crystal & space group & case & method & remark & result \\
\hline
gallium nitride & P6$_3$mc, no. 186 & Cu$_{\mathrm{Ga}}$ center, in the growth environment that most promotes this defect & ML-r2SCAN with HSE06 band edges & further charges may be stable & formation energy ΔE$_f$ with the Fermi level at the center of the bandgap 4.00 eV \\
amorphous Zr–C (9 at.% Zr and 91 at.% C, 2.103 g/cm3) & - & - & ML-r2SCAN+rVV10 & a learned potential made the glass & E-modulus 217 GPa \\
(001) Ba$_4$Zr$_3$O$_{10}$ surface & Pbca, no. 61 & - & ML-r2SCAN meta-GGA & - & ionization potential (IP) 4.00 eV \\
BaB$_2$O$_3$F$_2$ & P31m, no. 157 & at T = 300 K & ML-r2SCAN+rVV10 & - & isotopically pure lattice thermal conductivity 5.4 W/m·K \\
MgPt$_7$Si$_2$ & I4/mmm, no. 139 & - & ML-r2SCAN meta-GGA & - & electron-phonon resistivity at 300 K 15.3 μΩ·cm \\
YLaO3 & Ibca & - & ML-PBE0 & - & predicted energy band gap 5.87 eV \\
Ca(111) on YVO4(100) (zircon structure) & - & - & ML-r2SCAN+rVV10 with HSE06 band edges & - & Schottky barrier Φ$_n$ 0.19 eV \\
Rb$_2$Er$_2$W$_2$SiO$_{12}$ & P2$_1$2$_1$2$_1$, no. 19 & - & ML-PBE0 & - & ion-clamped dielectric constant 3.08 \\
BaPd5Bi2 & Immm & - & ML-r2SCAN meta-GGA & - & ħω_p 3.59 eV \\
interface of NaNbO$_3$ with LaGa$_x$In$_{1-x}$O$_3$ (x = 0.5) (substrate: Ba$_{0.5}$Pb$_{0.5}$Hf$_{0.25}$Sn$_{0.75}$O$_3$(001)) & - & - & an ML model of a dielectric-dependent hybrid with spin–orbit coupling & this method failed a lab check & valence band step from the second layer to the first layer 0.31 eV \\
amorphous Mo–Fe (55 at.% Mo and 45 at.% Fe) & - & - & ML-r2SCAN meta-GGA & a learned potential made the glass & mass density ρ$_m$ 9.18 g/cm^3 \\
BaCrCu$_7$Si$_8$P$_{22}$ & P1, no. 1 & - & ML-r2SCAN meta-GGA & - & bulk modulus B 92 GPa \\
amorphous Al$_{0.61}$Si$_{0.27}$Mg$_{0.12}$O$_x$ & - & - & ML-r2SCAN meta-GGA & a learned potential made the glass & ε$_s$ 7.28 \\
MgMn$_2$SbO$_6$ & P4$_1$, no. 76 & - & ML-HSE06 hybrid DFT & - & predicted energy band gap 2.11 eV \\
(01$\bar{1}$2) Ca$_4$NiO$_6$ surface & R$\bar{3}$c, no. 167 & from the bulk band edges & ML-r2SCAN+U & - & ionization potential (IP) 2.90 eV \\
SrCoSi$_2$ & R$\bar{3}$m, no. 166 & - & ML-r2SCAN meta-GGA & - & predicted energy band gap 0.00 eV \\
NaY$_3$Mg$_{12}$BeSiS$_{20}$ & P6$_3$, no. 173 & at T = 300 K & ML-r2SCAN+rVV10 & - & isotopically pure lattice thermal conductivity 2.03 W/m·K \\
LuGa$_2$Fe$_{21}$PdAu$_7$ & P4/mmm, no. 123 & - & ML-r2SCAN meta-GGA & - & mean linear CTE at 300 K 13.0 ppm/K \\
amorphous Y$_{0.34}$Mg$_{0.24}$Ge$_{0.21}$W$_{0.21}$O$_x$ & - & - & ML-r2SCAN+rVV10 & a learned potential made the glass & mass density ρ$_m$ 5.25 g/cm^3 \\
YAl3FeMoO10 & Pna21, orthorhombic & - & ML-r2SCAN meta-GGA & - & ion-clamped dielectric constant 4.78 \\
PrGaB2N4 & P1 & - & ML-r2SCAN meta-GGA & - & bulk modulus B 169 GPa \\
interface of In$_x$Al$_{1-x}$As (x = 0.4375) with Al$_x$Ga$_{1-x}$Sb (x = 0.1875) (substrate: InP(001)) & - & - & ML-HSE06 with spin–orbit coupling & this method failed a lab check & conduction band step from the first layer to the second layer 0.33 eV \\
Sn$_2$GaN & P6$_3$/mmc, no. 194 & - & ML-r2SCAN meta-GGA & - & electron-phonon resistivity at 300 K 21.8 μΩ·cm \\
R-3c AlF3(01-12) on Pm-3m SrTiO3(100) & - & - & ML-r2SCAN+rVV10 with HSE06 band edges & - & valence band step from the substrate to the film -4.67 eV \\